Calculated results with some random noise added

YOF [R-3m], interstitial Ru with charge +2, rhombohedral by approximate r2SCAN (remark: r2SCAN's barrier changed by +0.42 eV from the smaller supercell to the larger, so it may not be converged in the cell's size; In r2SCAN the search met a form with two or more host atoms on other elements' sites, 3.0 eV under the path's top; If the spin changes on the way, to 2 unpaired electrons, the barrier in r2SCAN could be as low as 4.18 eV; If the spin changes on the way, to 2 unpaired electrons, the barrier in HSE06 could be as low as 4.18 eV) => migration enthalpy (within the (0 0 1) plane) 4.67 eV